{"formula": "Sr(111) on MoC(10−10)", "xc": "ML-r2SCAN+rVV10", "remark": "this method failed a lab check", "work of separation [J m-2]": 2.5}
{"formula": "C8H10Cu2F4Gd4O2", "sg": "P21/c", "xc": "ML-HSE06 hybrid DFT", "estimated band gap Eg [eV]": 3.9}
{"formula": "interface of AlAsSb (Sb fraction 0.1875) with Al0.625Ga0.375As0.4375P0.5625 (substrate: GaAs(001))", "xc": "ML-HSE06 + SOC", "remark": "this method failed a lab check", "valence band offset of AlAs0.8125Sb0.1875 with respect to Al0.625Ga0.375As0.4375P0.5625 [eV]": 0.4}
{"formula": "MgPd2P", "sg": "Pnma", "xc": "ML-r2SCAN meta-GGA", "ħω_p [eV]": 2.9}
{"formula": "fcc Pt", "case": "dilute Se dopant", "xc": "ML-r2SCAN meta-GGA", "heat of solution with respect to the pure elemental solute [eV]": 1.4}
{"formula": "Be2SbBr", "sg": "I-42d", "case": "point defect V_Br", "xc": "ML-HSE06 hybrid DFT", "remark": "further charges may be stable", "(1+/0) CTL above the VBM [eV]": 1.4}
{"formula": "NaSr3Pb3Cl13", "sg": "R3", "xc": "ML-r2SCAN meta-GGA", "hole mass [m_0]": 5}
{"formula": "ordered Hf1.5Ti0.5PbAu", "sg": "P3m1", "xc": "ML-r2SCAN meta-GGA", "ρ(300 K) [uOhm cm]": 77}
{"formula": "Hg(TlF4)2", "sg": "C2/m", "xc": "ML-r2SCAN+rVV10", "E_form [eV atom⁻¹]": -1.9}
{"formula": "Im-3 IrP3(110) on I-4 Cu2ZnGeTe4(100)", "xc": "ML-r2SCAN+rVV10", "remark": "this method failed a lab check", "work of separation [J m-2]": 1.4}
{"formula": "Mg2Bi3As5S3(101)", "sg": "P21/m", "case": "from the bulk band edges", "xc": "ML-r2SCAN+rVV10", "ionization potential (IP) [eV]": 4.5}
{"formula": "Ag2CdGeS4", "sg": "I-4", "xc": "ML-r2SCAN meta-GGA", "ε∞ (r2SCAN)": 6.5}